Machine-learning estimates, not calculations

Within ML-r²SCAN+rVV10, orthorhombic LaAsTe (001)/trigonal Ag2BaS2 (0001) is found to have an ideal work of separation (W_sep) of 1.03 J m-2.
Within ML-r²SCAN+rVV10, tetragonal WSi2 (001)/monoclinic Nb2Se (001) is found to have an ideal work of separation (W_sep) of 1.87 J m-2.
a film of Pb (001) on ReO3 (110) was studied in ML-r²SCAN+rVV10 (remark: this method has passed no lab check, and failed one on pairs that react), where its separation work equals 0.55 J m-2.
P-6m2 NbN(10-12) on Fd-3m LiGa(110) was studied in ML-r²SCAN+rVV10, where its ideal work of separation (W_sep) equals 3 J m-2.